LaSc3Cu2Ni2 (P21/m) was studied in ML-r2SCAN meta-GGA, where its B0 equals 79 GPa.
O6 Te1 U1 (P-1) was studied in ML-r2SCAN+U, where its B0 equals 60 GPa.
Bi1 Er1 O6 Sr2 (P21/c) was studied in ML-r2SCAN meta-GGA, where its B0 equals 134 GPa.
Within ML-DFT-LDA, La1 Pd2 Sc1 (Fm-3m) is found to have a B0 of 104 GPa.
Ir3 Rh3 W2 (P-6m2) was studied in ML-r2SCAN meta-GGA, where its B0 equals 343 GPa.
Within ML-r2SCAN+rVV10, Ba1 O12 Ru2 Sc2 Zn3 (Pn-3) is found to have a B0 of 190 GPa.
Br1 C2 Sc2 Ta1 (R-3m) was studied in ML-r2SCAN meta-GGA, where its B0 equals 133 GPa.
In5 Mg1 Ti2 (I4/mmm) was studied in ML-r2SCAN meta-GGA, where its B0 equals 75 GPa.
Co1 Sc4 Te1 (Pnma) was studied in ML-r2SCAN+rVV10, where its B0 equals 74 GPa.
La6InAs2Se3 (C2/m) was studied in ML-r2SCAN+rVV10, where its B0 equals 66 GPa.
In32BiP31 (P-43m) was studied in ML-r2SCAN+rVV10, where its B0 equals 69 GPa.
Within ML-r2SCAN+rVV10, I2 O1 V2 (I4/mmm) is found to have a B0 of 34.2 GPa.
Within ML-r2SCAN meta-GGA, Am1 Te2 Y3 (R-3m) is found to have a B0 of 52 GPa.
Within ML-r2SCAN meta-GGA, La1 Rh4 Y1 (Fmm2) is found to have a B0 of 142 GPa.
CuAl4As3Te2 (I-4m2) was studied in ML-r2SCAN+D4, where its B0 equals 67 GPa.
Sn1 Te1 Ti1 (Immm) was studied in ML-r2SCAN+rVV10, where its B0 equals 82 GPa.